Surrogate-model predictions

ML-estimated HSE06 predicts that the first-neighbour pair formed by Mn occupying one Al site and substitutional Ga on the Al site in wurtzite AlN has a binding energy for Ga_Al(0) + Mn_Al(-1) → Ga_Al–Mn_Al(-1) of -0.04 eV.
ML-predicted HSE06 predicts that Na at an interstitial site adjacent to the H interstitial in monoclinic HfO2 has a binding energy (Fermi level at the conduction band's bottom) of 0.19 eV.
ML-predicted HSE06 gives the F interstitial as a nearest neighbour of a single N atom replacing C in C (Fd-3m) a complex binding energy with E_F at the valence band's top of 2.24 eV.
ML-HSE06 predicts that Al on In's site next to Ca on Ga's site in crystalline InGaZnO4, with Ga and Zn ordered in rows has an energy released by the reaction Al_In(0) + Ca_Ga(-1) → Al_In–Ca_Ga(-1) of 0.17 eV.
ML-predicted r2SCAN predicts that the Be_Zn–V_Zn complex carrying total charge -2 in ZnTe (zinc-blende) has a migration barrier of 1.52 eV.
ML-r2SCAN predicts that interstitial N atoms [+3] in ZnO (P63mc) (wurtzite) has an energy barrier for diffusion (excluding formation) of 1.34 eV.
ML-estimated HSE06 predicts that a vacancy on the O sublattice immediately neighbouring the S_O substitutional defect in cuprite (Cu2O) (remark: shallow levels aren't counted) has a transition level above valence band (+1/0) of 0.15 eV.
ML-estimated r2SCAN gives C_i with charge -2 in zircon, ZrSiO4 a hopping barrier for long-range diffusion of 1.28 eV.
ML-predicted HSE06 predicts that the Be_i defect adjacent to substitutional Ti on the Si site in orthorhombic Si2N2O has a stabilization energy of the pair in Ti_Si(-1) + Be_i(0) → Ti_Si–Be_i(-1) of 0.95 eV.
ML-predicted HSE06 predicts that S occupying one O site in the first coordination shell of a single Sn atom replacing Ge in alpha-quartz GeO2 has an energy gain upon S_O(+1) + Sn_Ge(0) → S_O–Sn_Ge(+1) of 0.23 eV.
ML-HSE06 gives Be on Zn's site next to In on Zn's site in zinc-blende ZnSe a binding energy, neutral complex from neutral partners of 0.1 eV.
ML-HSE06 gives O on N's site next to interstitial Na in β-Si3N4 a defect-pair binding energy for O_N(-1) + Na_i(+1) → O_N–Na_i(0) of 1.42 eV.
ML-estimated HSE06 predicts that an In vacancy beside Be in place of one In atom in bixbyite In2O3 (Ia-3) has a binding energy (positive if they attract) (Fermi level at the conduction band's bottom) of -0.75 eV.
surrogate r2SCAN predicts that the 0 state of the Ga interstitial in Ge (diamond-cubic) has a migration energy of 1.09 eV.
ML-estimated HSE06 predicts that niobium at a silicon site next to a Ti_Hf substitution in hafnon (HfSiO4) (remark: shallow levels aren't counted) has a transition level above valence band (0/-1) of 4.89 eV.
ML-r2SCAN predicts that diffusing Co interstitials [+2] in ZrO2 (monoclinic) has a diffusion barrier of 3.17 eV.
surrogate HSE06 predicts that Hf on La's site next to In on La's site in hexagonal La2O3 has a binding energy (positive if they attract) (Hf_La(+1) + In_La(-2) → Hf_La–In_La(-1)) of 0.52 eV.
ML-HSE06 gives interstitial Bi, q = +5 in θ-Al2O3 an activation energy for migration of 2.57 eV.
ML-predicted HSE06 gives a N_i interstitial beside beryllium at a silicon site in 3C-SiC (F-43m) an energy released by the reaction Be_Si(0) + N_i(+1) → Be_Si–N_i(+1) of 3.08 eV.
ML-estimated r2SCAN gives Co interstitial in the +1 charge state in Y3Al5O12 (Ia-3d) (garnet) an activation energy for migration of 0.64 eV.
surrogate HSE06 gives germanium on the molybdenum site next to substitutional silicon on the sulfur sublattice in 2H-MoS2 a binding energy (positive if they attract) (Fermi level at the valence band's top) of 0.87 eV.
ML-estimated HSE06 hybrid DFT gives a Fe-on-Ti substitution neighboring a vanadium interstitial in anatase titanium dioxide (I4_1/amd) an E_bind (energy cost of separating the pair) for Fermi level at the host's own trapped hole's level of -0.13 eV.
ML-estimated HSE06 predicts that Na on Si's site next to interstitial O in α-quartz SiO2 (P3221) (remark: shallow levels aren't counted) has an energy of the 0/-1 transition below the conduction band bottom of 5.58 eV.
surrogate HSE06 predicts that a single Co interstitial and Br substituting for O side by side in beta-Ga2O3 (C2/m) has a binding energy of the +3 complex of -0.92 eV.
ML-estimated HSE06 predicts that the Cr_i-Na_i pair in hexagonal BN has a Fermi-level-dependent binding energy at the conduction band's bottom of 1.56 eV.
estimated HSE06 predicts that an As atom occupying a B site next to Cd in place of one B atom in zinc-blende BAs has an equilibrium binding energy at the valence band's top of 0.37 eV.
ML-predicted HSE06 gives an In_Sn substitution paired with Se replacing an O atom in rutile SnO2 a binding energy (positive if they attract) (In_Sn(-1) + Se_O(+2) → In_Sn–Se_O(+1)) of 1.26 eV.
ML-predicted HSE06 predicts that a nearest-neighbor pair of a Cr interstitial and Bi at a Si site in silicon has a binding energy (positive if they attract) (Bi_Si(0) + Cr_i(+1) → Bi_Si–Cr_i(+1)) of 0.26 eV.
ML-r2SCAN gives the S_Cu-V_Cu pair in Cu (Fm-3m) (fcc) a hopping barrier for long-range diffusion of 0.77 eV.
estimated HSE06 gives In substituting for Ga paired with one Se atom in place of a host Sb atom at nearest-neighbour distance in GaSb-I a binding energy with the Fermi level at the valence band's top of 0.18 eV.
surrogate HSE06 gives Sn on Ga's site next to Sr on Ga's site in wurtzite GaN (remark: shallow levels aren't counted) a transition level above valence band (+1/0) of 0.36 eV.
ML-HSE06 predicts that a C_i interstitial beside N on the As site in zinc-blende GaAs has a binding energy at E_F = mid-gap of 1.25 eV.